According to ML-r²SCAN+rVV10 with HSE06 band edges, CoPt(001) (P4/mmm)/Ba2MgWO6(110) (Fm-3m) (remark: this method failed a lab check) has an electron Schottky barrier of 0.57 eV. At the ML-HSE06 with spin-orbit coupling level, tetragonal P1 Zr3 (space group P42/n, no. 86) shows a predicted energy gap of 0.04 eV.